Predictions of a model fitted to DFT for materials that may not exist (not first-principles results):

Compound & Symmetry & Method & Minimum lattice thermal conductivity [W/(m K)] \\
\hline
Sr$_{2}$LaGaTe$_{4}$ & P2/m & ML-r²SCAN+rVV10 & 0.387 \\
SnHf$_{4}$O$_{12}$ & C2 & ML-r²SCAN+U & 1.23 \\